Approximate values from a learned model for real and hypothetical materials (not simulated directly).

| Crystal | Symmetry | Case | Theory | Remark | Result |
|---|---|---|---|---|---|
| NiSnO3(11-20) slab | R3c, #161 | from the bulk band edges | ML-HSE06 | - | ionization potential 8.35 eV |
| KRbSnCl4 | I4mm, #107 | - | ML-r2SCAN+rVV10 | - | hole effective mass 0.232 m_0 |
| Ba16Re6O37 | C2/m | - | ML-r2SCAN+U | - | heat of formation -2.65 eV atom⁻¹ |
| CdSrCa2Se4(31-1) slab | P2/m, #10 | - | ML-r2SCAN+rVV10 | - | E_surf 0.51 J m⁻² |
| LaTmNp3Sb3O16 | I-42m, #121 | - | ML-r²SCAN | - | effective mass of electrons 10.2 m_0 |
| La2MgO4 | C2/m | - | ML-r2SCAN+rVV10 | - | heat of formation -3.44 eV atom⁻¹ |
| amorphous Sc0.5Ta0.5O1.45N0.36/InP interface | - | - | ML-r2SCAN with hybrid band edges | a learned potential made the glass; this method failed a lab check | CBO (Sc0.5Ta0.5O1.45N0.36 − InP) 1.80 eV |
| amorphous Ta2O5–B2O3 (70 mol% Ta2O5, 30 mol% B2O3) | - | - | ML-r2SCAN with HSE06's shift | a learned potential made the glass; this method failed a lab check | estimated Tauc gap energy E_T 4.79 eV |
| LiMg4Ru2H13 | P63/mmc, #194 | - | ML-r²SCAN | - | effective mass of electrons 0.91 m_0 |
| La2SeO6 | Pca21 | - | ML-r²SCAN | - | static dielectric constant 15.4 |
| Mo2MnPt8 | C2/m, #12 | - | ML-r²SCAN | - | estimated energy band gap 0.00 eV |
| Nd2SiO5 | C2/c, #15 | - | ML-r²SCAN | - | hole effective mass 4.5 m_0 |
| amorphous S70Zn19Sr11 oxide | - | - | ML-r2SCAN+rVV10 | a learned potential made the glass | ρ 3.28 g/cm³ |
| amorphous SiO2–Ta2O5–La2O3 (73.4 mol% SiO2, 14.6 mol% Ta2O5, 12 mol% La2O3) | - | - | ML-r²SCAN | a learned potential made the glass | formation energy -3.08 eV atom⁻¹ |
| Fm-3m NdSb (100)/Im-3m Ra (110) stack | - | - | ML-r2SCAN+rVV10 | this method failed a lab check | work per unit area to separate the interface into two free surfaces 0.87 J m⁻² |
| Al3Sc (111)/YAlO3 (001) interface | - | - | ML-r2SCAN+rVV10 | this method failed a lab check | reversible work per unit area to separate the interface into two free surfaces 1.43 J m⁻² |
| crystalline W3Sn/amorphous SiO2 | - | - | ML-r²SCAN | a learned potential made the glass; this method failed a lab check | effective work function 4.43 eV |
| Hg0.3125Zn0.6875S0.3125Se0.6875/Si heterojunction, pseudomorphic on Ge(001) | - | - | ML-HSE06 + spin-orbit coupling | this method failed a lab check | VBO (Hg0.3125Zn0.6875S0.3125Se0.6875 − Si) -0.57 eV |
| amorphous Nb2O5–TiO2–ZrO2 (40.8 mol% Nb2O5, 40.8 mol% TiO2, 18.3 mol% ZrO2) | - | - | ML-r2SCAN with HSE06's shift | a learned potential made the glass; this method failed a lab check | estimated Tauc gap energy E_T 4.14 eV |
| K (110)/YOF (0001) interface | - | - | ML-r2SCAN+rVV10 | this method failed a lab check | reversible work per unit area to separate the interface into two free surfaces 0.20 J m⁻² |
| CdIn6Fe2CuPt3Au7 | Cmmm | (010) surface | ML-GGA-PBEsol | - | work function Φ 4.63 eV |
| AlMo3Pt4Au8 | P63/mmc | - | ML-r²SCAN | - | plasma frequency ω_p 3.62 eV |
| Ti3Mn | Pm-3n | - | ML-r2SCAN, quasi-harmonic to first order | - | mean linear thermal expansion coefficient at 300 K from r2SCAN 9.1 10⁻⁶/K |
| BeMgSn2As4(121) slab | I-4, #82 | - | ML-r2SCAN+rVV10 | - | E_surf 0.89 J m⁻² |
| Be2Al3Zn3Co2 | P4132, #213 | - | ML-r²SCAN | - | average linear thermal expansion coefficient at 300 K 12.7 10⁻⁶/K |
| Y2ZrGePtO9 | I41/a, #88 | - | ML-r2SCAN, quasi-harmonic to first order | - | mean linear thermal expansion coefficient at 300 K from r2SCAN 6.6 10⁻⁶/K |
| amorphous AlPO4/Si interface | - | - | ML-r2SCAN with hybrid band edges | a learned potential made the glass; this method failed a lab check | CBO (AlPO4 − Si) 3.04 eV |
| Cd5V3Se(AsSe4)6 | C2/c, #15 | - | ML-r2SCAN+U | - | hole effective mass 4.7 m_0 |
| F-43m ScPdSb (100)/P-3m1 MgI2 (0001) heterostructure | - | - | ML-r2SCAN+rVV10 with HSE06 band edges | - | VBO (ScPdSb − MgI2) 3.77 eV |
| NiScO2 | R-3m, #166 | - | ML-GGA-PBEsol | - | K_0 160 GPa |
| amorphous HfO2-TiO2-Al2O3-Ta2O5 (molar ratio 82.5:11.6:3.7:2.1) | - | - | ML-r2SCAN with HSE06's shift | a learned potential made the glass; this method failed a lab check | estimated Tauc gap energy E_T 4.39 eV |
| Ta(110) on LiYF4(112) (scheelite structure) | - | - | ML-r2SCAN+rVV10 with HSE06 band edges | - | Schottky barrier Φ_n 3.61 eV |